Learned estimates of DFT results for possibly hypothetical materials

We ran ML-r2SCAN+rVV10 on the (130) facet of orthorhombic lanthanum bismuth gallium oxide (LaBiGa2O6) (Imm2, no. 44) and found that its ionization energy is 6.07 eV.

We ran ML-DFT (r2SCAN) on the (3-1-21) facet of rhombohedral MgTe6O13 (R-3, no. 148) and found that its ionization energy is 6.13 eV.

When the (31-1) facet of monoclinic copper magnesium sulfide (CuMgS2) (C2/m, no. 12) is calculated with ML-r2SCAN+rVV10, the ionization energy is 5.39 eV.

We ran ML-r2SCAN+rVV10 on the (010) facet of orthorhombic Ca4Sb6O13 (Amm2, no. 38) and found that its ionization energy is 5.50 eV.

When the (011) facet of orthorhombic copper zinc indium sulfide (Cu2ZnIn2S5) (C2221, no. 20) is calculated with ML-r2SCAN+rVV10, the ionization energy is 5.34 eV.

We ran ML-DFT (r2SCAN) on the (0001) surface of K2Zr(PO4)2 (P-3) and found that its ionization energy is 5.86 eV.

When the (12-1) facet of monoclinic strontium calcium fluoride (SrCa2F7) (Cm, no. 8) is calculated with ML-DFT (r2SCAN), the ionization energy is 8.23 eV.

When the (001) facet of orthorhombic titanium vanadium oxide (TiV3O8) (Cmme, no. 67) is calculated with ML-r2SCAN+U, the ionization energy is 5.57 eV.

We ran ML-DFT (r2SCAN) on the (11-1) facet of monoclinic NaBTeO5 (P21/c, no. 14) and found that its ionization energy is 6.47 eV.

We ran ML-DFT (r2SCAN) on the (0001) surface of YCONTe (P-3m1) and found that its ionization energy is 5.72 eV.

When the (001) facet of orthorhombic rubidium tetrachlorozincate (Pnma, no. 62) is calculated with ML-r2SCAN+rVV10, the ionization energy is 6.62 eV.

When the (100) facet of cubic barium silver tantalum oxide (Ba2AgTaO6) (Fm-3m, no. 225) is calculated with ML-DFT (r2SCAN), the ionization energy is 4.13 eV.

We ran ML-DFT (r2SCAN) on the (111) facet of cubic francium sodium gallium fluoride (Fr2NaGaF6) (Fm-3m, no. 225) and found that its ionization energy is 6.34 eV.

When the (010) facet of orthorhombic strontium nitrate (Cmc21, no. 36) is calculated with ML-r2SCAN+U, the ionization energy is 7.91 eV.

We ran ML-r2SCAN+U on the (201) facet of monoclinic cesium plutonium oxide (Cs5PuO6) (C2/m, no. 12) and found that its ionization energy is 2.85 eV.

When the (010) facet of monoclinic manganese tin oxide (MnSnO4) (P2/c, no. 13) is calculated with ML-r2SCAN+U+rVV10, the ionization energy is 7.40 eV.